Machine-learned estimates follow: all values approximate what the named method would give, and none is a calculation or measurement. Some random noise has been added.

The estimated r2SCAN functional places the bulk-to-interface transfer energy (dopant energy at the best interface site minus that in the semiconductor) for aluminum occupying one Si site at the interface that Si(110) forms with Ga (α-gallium) (remark: an idealized interface) at -0.4 eV.
Here the segregation energy per atom (most stable interface position minus a position inside the semiconductor) for an interstitial manganese atom where CoSi (FeSi type) meets Ge(100) (remark: an idealized interface) is given by estimated r2SCAN as -2.8 eV.
Turning to a substitutional aluminum atom at the interface of K on SiGe(110) (remark: an idealized interface), the estimated r2SCAN segregation energy amounts to -1.0 eV.
Estimated r2SCAN puts the segregation energy (dopant energy at the best interface site minus that inside the semiconductor) for a substitutional beryllium atom where YAs meets SiGe(100) (remark: an idealized interface) at -1.9 eV.
According to estimated r2SCAN, the segregation energy (energy change on moving the dopant from inside the semiconductor to its most stable interface site) for one sulfur atom in an interstitial position at the plane of contact between Li and Si(100) (remark: an idealized interface) equals about -5.46 eV.
Property: trap binding energy (last interstitial only, all species neutral, positive if trapped); system: an interstitial sulfur atom bound to a vacancy whose nearest neighbours include four Zn in silicon; estimated HSE06 value: 5.0 eV.
The estimated r2SCAN number for the segregation energy per dopant atom of a substitutional gallium atom at the Si(100) face beneath a layer of YNi (relaxed from COD 2106095) (remark: an idealized interface) is -0.84 eV.
When the Gd₃Si₅/Ge(110) interface with phosphorus occupying one Ge site (remark: an idealized interface) is treated with estimated r2SCAN, the segregation energy (energy change on moving the dopant from inside the semiconductor to its most stable interface site) is about -1.43 eV.
This section concerns a single niobium interstitial sitting between the Nb₃Ga₂ film and the Si(110) surface (remark: an idealized interface), whose segregation energy (energy change on moving the dopant from inside the semiconductor to its most stable interface site) in estimated r2SCAN is -3.3 eV.
The estimated r2SCAN functional places the best-site segregation energy for interstitial manganese at the Si(100) face beneath a layer of a-Hf₂La₂O₇ (remark: an idealized interface; a learned potential made the glass) at 0.0 eV.
For a system consisting of the defect in diamond-cubic germanium (#227) made by adding an interstitial hafnium atom to a complex of one vacancy and two Al on adjoining lattice sites (remark: all defects neutral), the estimated HSE06 stepwise interstitial binding energy is 2.4 eV.
In estimated r2SCAN, the best-site segregation energy (interface minus semiconductor interior) associated with sulfur on the Si sublattice at an interface site in the ErSb/Si(110) stack (remark: an idealized interface) is -2.97 eV.
Estimated pair binding energy (neutral defects, positive if bound) for the Na-Hf pair (Na_i–Hf_i) in alpha-aluminium oxide (R-3c) (estimated HSE06): -0.01 eV.
If you need the interface segregation energy (lowest-energy interface site minus semiconductor bulk site) for one magnesium atom in place of a host Si atom located at the SiGe(110)/Hf₅Si₃ boundary (remark: an idealized interface), estimated r2SCAN gives -2.1 eV.
With estimated r2SCAN, the interfacial segregation energy (energy at the preferred interface site, taking the semiconductor interior as zero) for substitutional carbon at the boundary between Ge(100) and a film of ZrGe (FeB type) (remark: an idealized interface) is about -1.27 eV.
At the estimated r2SCAN level, the work of separation (relaxed, with the impurity staying on whichever surface gives the lower energy) for a film of TiN(001) on SrF₂(110) (fluorite type) with 6.4e14 aluminum atoms per square centimetre at the interface (remark: not checked against measurements) is 0.3 J m⁻².
The estimated r2SCAN result for the interface segregation energy (referenced to the dopant inside the semiconductor, negative if the best interface site attracts it) of the Ca₅Ge₃/SiGe(100) heterointerface hosting a single ruthenium interstitial (remark: an idealized interface) is -0.8 eV.
